Machine-learning estimates, not calculations

## fcc Al (100) on tetragonal K2PdCl4 (100)
ML-predicted r²SCAN+rVV10 results
remark: this method failed a lab check: work of separation
work of separation (WoS): 0.21 J m-2

## B2 TiTc (100) on TiSi2 (010) [Cmcm]
ML-predicted r²SCAN+rVV10 results
work of separation (WoS): 5.22 J m-2

## P4/mmm NbRu(101) on P212121 Ag2GeO3(001)
ML-predicted r²SCAN+rVV10 results
remark: this method failed a lab check: work of separation
work of separation (WoS): 3.18 J m-2

## tetragonal Sn (110) on trigonal Ta2C (10-10)
ML-predicted r²SCAN+rVV10 results
work of separation (WoS): 3.26 J m-2

## C2/m TaAs2(20-1) on Fm-3m Ag(110)
ML-predicted r²SCAN+rVV10 results
work of separation (WoS): 1.71 J m-2

## Fm-3m Au(100) on Immm RbO(011)
ML-predicted r²SCAN+rVV10 results
remark: this method failed a lab check: work of separation
work of separation (WoS): 0.6 J m-2

## P63/mmc Be(0001) on P-3m1 AgScSe2(0001)
ML-predicted r²SCAN+rVV10 results
remark: this method failed a lab check: work of separation
work of separation (WoS): 1.32 J m-2

## trigonal Ti3O (0001) on trigonal AlPO4 (0001)
ML-predicted r²SCAN+rVV10 results
remark: this method failed a lab check: work of separation
work of separation (WoS): 2.7 J m-2